a-AlErO3 gate dielectric on 4H-SiC by ML-r2SCAN with hybrid band edges (remark: a learned potential made the glass; this method failed a lab check; 4f levels left out) -> CBM of AlErO3 relative to 4H-SiC 0.67 eV
a-Ta0.9Ge0.1O2.45 gate dielectric on 1L WSe2 by ML-r2SCAN with hybrid band edges (remark: a learned potential made the glass; this method failed a lab check) -> CBM of Ta0.9Ge0.1O2.45 relative to WSe2 0.27 eV
a-Mg0.9P0.1O1.15 gate dielectric on 1L MoSe2 by ML-r2SCAN with hybrid band edges (remark: a learned potential made the glass; this method failed a lab check) -> CBM of Mg0.9P0.1O1.15 relative to MoSe2 2.80 eV
a-Sm0.7B0.3O1.5 gate dielectric on 1L MoTe2 by ML-r2SCAN with hybrid band edges (remark: a learned potential made the glass; this method failed a lab check; 4f levels left out) -> CBM of Sm0.7B0.3O1.5 relative to MoTe2 2.82 eV
a-Ga0.5Si0.5O1.07N0.46 gate dielectric on InGaSb2 by ML-r2SCAN with hybrid band edges (remark: a learned potential made the glass; this method failed a lab check) -> CBM of Ga0.5Si0.5O1.07N0.46 relative to InGaSb2 2.30 eV
amorphous Ga0.6Y0.4O0.91N0.39 on 4H-SiC by ML-r2SCAN with hybrid band edges (remark: a learned potential made the glass; this method failed a lab check) -> CBM of Ga0.6Y0.4O0.91N0.39 relative to 4H-SiC -0.60 eV
a-Ti0.6Hf0.4O2 gate dielectric on 4H-SiC by ML-r2SCAN with hybrid band edges (remark: a learned potential made the glass; this method failed a lab check) -> CBM of Ti0.6Hf0.4O2 relative to 4H-SiC -0.13 eV
a-Ta0.9Be0.1O2.35 gate dielectric on 4H-SiC by ML-r2SCAN with hybrid band edges (remark: a learned potential made the glass; this method failed a lab check) -> CBM of Ta0.9Be0.1O2.35 relative to 4H-SiC 0.35 eV
a-Si0.9Ca0.1O1.9 gate dielectric on 4H-SiC by ML-r2SCAN with hybrid band edges (remark: a learned potential made the glass; this method failed a lab check) -> CBM of Si0.9Ca0.1O1.9 relative to 4H-SiC 2.85 eV
a-Ta0.8Si0.2O1.46N0.63 gate dielectric on InP by ML-r2SCAN with hybrid band edges (remark: a learned potential made the glass; this method failed a lab check) -> CBM of Ta0.8Si0.2O1.46N0.63 relative to InP 1.52 eV
a-Ta0.6Al0.4O2.1 gate dielectric on 1L WS2 by ML-r2SCAN with hybrid band edges (remark: a learned potential made the glass; this method failed a lab check) -> CBM of Ta0.6Al0.4O2.1 relative to WS2 1.06 eV
amorphous Nb0.8Ti0.2O2.06N0.23 on monolayer MoS2 by ML-r2SCAN with hybrid band edges (remark: a learned potential made the glass; this method failed a lab check) -> CBM of Nb0.8Ti0.2O2.06N0.23 relative to MoS2 0.29 eV
amorphous Sc2Si2S7 on GaN by ML-r2SCAN with hybrid band edges (remark: a learned potential made the glass; this method failed a lab check) -> CBM of Sc2Si2S7 relative to GaN 1.74 eV
a-Al0.5Lu0.5O0.91N0.39 gate dielectric on GaN by ML-r2SCAN with hybrid band edges (remark: a learned potential made the glass; this method failed a lab check) -> CBM of Al0.5Lu0.5O0.91N0.39 relative to GaN 1.38 eV
a-Ba0.8Ta0.2O1.3 gate dielectric on 1L WS2 by ML-r2SCAN with hybrid band edges (remark: a learned potential made the glass; this method failed a lab check) -> CBM of Ba0.8Ta0.2O1.3 relative to WS2 3.01 eV
a-TmYO3 gate dielectric on Ge by ML-r2SCAN with hybrid band edges (remark: a learned potential made the glass; this method failed a lab check; 4f levels left out) -> CBM of TmYO3 relative to Ge 2.61 eV
amorphous Be0.9Hf0.1O1.1 on InGaAs2 by ML-r2SCAN with hybrid band edges (remark: a learned potential made the glass; this method failed a lab check) -> CBM of Be0.9Hf0.1O1.1 relative to InGaAs2 3.87 eV
amorphous Ta0.5Sc0.5O1.22N0.52 on 4H-SiC by ML-r2SCAN with hybrid band edges (remark: a learned potential made the glass; this method failed a lab check) -> CBM of Ta0.5Sc0.5O1.22N0.52 relative to 4H-SiC -0.24 eV
a-Ti2Sc2O7 gate dielectric on GaN by ML-r2SCAN with hybrid band edges (remark: a learned potential made the glass; this method failed a lab check) -> CBM of Ti2Sc2O7 relative to GaN 1.00 eV
a-Ga0.8Sn0.2O1.6 gate dielectric on 4H-SiC by ML-r2SCAN with hybrid band edges (remark: a learned potential made the glass; this method failed a lab check) -> CBM of Ga0.8Sn0.2O1.6 relative to 4H-SiC -1.49 eV
a-Al0.8Ta0.2O1.46N0.16 gate dielectric on 1L MoS2 by ML-r2SCAN with hybrid band edges (remark: a learned potential made the glass; this method failed a lab check) -> CBM of Al0.8Ta0.2O1.46N0.16 relative to MoS2 1.89 eV
a-B0.9Y0.1O0.91N0.39 gate dielectric on 1L MoSe2 by ML-r2SCAN with hybrid band edges (remark: a learned potential made the glass; this method failed a lab check) -> CBM of B0.9Y0.1O0.91N0.39 relative to MoSe2 2.64 eV
a-Dy2O3 gate dielectric on Ge by ML-r2SCAN with hybrid band edges, after melting in r2SCAN (remark: this method failed a lab check; 4f levels left out) -> CBM of Dy2O3 relative to Ge 2.37 eV
a-Ti0.6Al0.4O1.31N0.33 gate dielectric on 1L MoS2 by ML-r2SCAN with hybrid band edges (remark: a learned potential made the glass; this method failed a lab check) -> CBM of Ti0.6Al0.4O1.31N0.33 relative to MoS2 0.74 eV
a-Tb0.7Y0.3O1.09N0.27 gate dielectric on 1L WSe2 by ML-r2SCAN with hybrid band edges (remark: a learned potential made the glass; this method failed a lab check; 4f levels left out) -> CBM of Tb0.7Y0.3O1.09N0.27 relative to WSe2 2.35 eV
a-Ca0.7Hf0.3O1.3 gate dielectric on GaN by ML-r2SCAN with hybrid band edges (remark: a learned potential made the glass; this method failed a lab check) -> CBM of Ca0.7Hf0.3O1.3 relative to GaN 1.48 eV
amorphous Mg0.9Nd0.1O0.64N0.27 on Si by ML-r2SCAN with hybrid band edges (remark: a learned potential made the glass; this method failed a lab check; 4f levels left out) -> CBM of Mg0.9Nd0.1O0.64N0.27 relative to Si 0.53 eV
a-Si0.7Ti0.3O2 gate dielectric on In2AsP by ML-r2SCAN with hybrid band edges (remark: a learned potential made the glass; this method failed a lab check) -> CBM of Si0.7Ti0.3O2 relative to In2AsP 2.96 eV
a-Nd0.6Sc0.4O1.5 gate dielectric on 1L MoSe2 by ML-r2SCAN with hybrid band edges (remark: a learned potential made the glass; this method failed a lab check; 4f levels left out) -> CBM of Nd0.6Sc0.4O1.5 relative to MoSe2 3.11 eV
amorphous Hf0.9Si0.1O2 on 3C-SiC by ML-r2SCAN with hybrid band edges (remark: a learned potential made the glass; this method failed a lab check) -> CBM of Hf0.9Si0.1O2 relative to 3C-SiC 2.51 eV
a-Zr0.6Ga0.4O1.8 gate dielectric on SiGe by ML-r2SCAN with hybrid band edges (remark: a learned potential made the glass; this method failed a lab check) -> CBM of Zr0.6Ga0.4O1.8 relative to SiGe 1.34 eV
a-Ti2Y2O7 gate dielectric on In2AsP by ML-r2SCAN with hybrid band edges (remark: a learned potential made the glass; this method failed a lab check) -> CBM of Ti2Y2O7 relative to In2AsP 2.26 eV